A fitted model's guesses for materials that may not exist (not first-principles results).

* orthorhombic Tl₃TiYb₃Si₃C₁₀ (Pnma, orthorhombic), neutral Si vacancy, in the silicon-rich limit: ML-r²SCAN ΔE_f 2.59 eV
* monoclinic Ga₂ScHo₃Dy₆S₁₈ (P2₁/m, monoclinic), neutral S vacancy, in the sulfur-rich limit: ML-r²SCAN ΔE_f 2.94 eV
* trigonal Ta₂Mg₄O₉ (P3̄c1, trigonal), neutral Ta vacancy, in the tantalum-rich limit: ML-r²SCAN ΔE_f 15.85 eV
* tetragonal NbScO₄ (I4₁/amd, tetragonal), neutral Nb vacancy, in the niobium-rich limit: ML-r²SCAN ΔE_f 14.17 eV
* orthorhombic Bi₂S₃ (Pnma, orthorhombic), neutral S vacancy, in the sulfur-rich limit: ML-r2SCAN+rVV10 ΔE_f 1.86 eV
* orthorhombic Sn₅Ba₃ (Cmcm, orthorhombic), neutral Sn vacancy, in the tin-rich limit: ML-r²SCAN ΔE_f 0.89 eV
* monoclinic Zr₂Rb₆O₇ (P2₁/c, monoclinic), neutral O vacancy, in the oxygen-rich limit: ML-r²SCAN ΔE_f 5.87 eV
* monoclinic HgAg₂GeTeS₃ (Cm, monoclinic), neutral Ag vacancy, in the silver-rich limit: ML-r2SCAN+rVV10 ΔE_f 0.40 eV
* MgCd (Cmmm), neutral Cd vacancy, Cd-rich: ML-r²SCAN ΔE_f 0.65 eV
* orthorhombic Y₂Se₃ (Fddd, orthorhombic), neutral Se vacancy, in the selenium-rich limit: ML-r2SCAN+rVV10 ΔE_f 4.55 eV
* Pd2PtSe (Cmcm), neutral Se vacancy, Se-rich: ML-r2SCAN+D4 ΔE_f 2.47 eV
* ZnTi9S16 (Pc), neutral Zn vacancy, Zn-rich: ML-r²SCAN ΔE_f 1.15 eV
* Mg2C5GaB2 (P4/mbm), neutral Mg vacancy, Mg-rich: ML-r²SCAN ΔE_f 2.01 eV
* monoclinic ZnTlLiSe₂ (C2/m, monoclinic), neutral Se vacancy, in the selenium-rich limit: ML-r2SCAN+rVV10 ΔE_f 2.91 eV
* orthorhombic Ir₂Si (Pnma, orthorhombic), neutral Si vacancy, in the silicon-rich limit: ML-r²SCAN ΔE_f 3.04 eV
* tetragonal MnTa₂O₆ (P4₂/mnm, tetragonal), neutral Mn vacancy, in the manganese-rich limit: ML-r2SCAN+U ΔE_f 4.52 eV
* BaSi (Cmcm), neutral Si vacancy, Si-rich: ML-r²SCAN ΔE_f 1.65 eV
* trigonal RaSi₄O₉ (P321, trigonal), neutral O vacancy, in the oxygen-rich limit: ML-r²SCAN ΔE_f 6.03 eV
* monoclinic Ti₂Zr₆Hf₇N₁₆ (Pm, monoclinic), neutral N vacancy, in the nitrogen-rich limit: ML-r²SCAN ΔE_f 2.79 eV
* tetragonal HfNiLi₂O₄ (P4̄m2, tetragonal), neutral O vacancy, in the oxygen-rich limit: ML-r²SCAN ΔE_f 5.70 eV
* tetragonal Ti₂HfGeO₈ (I4̄2m, tetragonal), neutral Ti vacancy, in the titanium-rich limit: ML-r2SCAN+rVV10 ΔE_f 14.80 eV
* orthorhombic Ga₅P₃Se₂S (Pmm2, orthorhombic), neutral Se vacancy, in the selenium-rich limit: ML-r2SCAN+rVV10 ΔE_f 2.37 eV
* tetragonal InRh₂Ca₂ (P4/mbm, tetragonal), neutral Ca vacancy, in the calcium-rich limit: ML-r²SCAN ΔE_f 2.75 eV
* NaTaO3 (P2), neutral Na vacancy, Na-rich: ML-r²SCAN ΔE_f 4.98 eV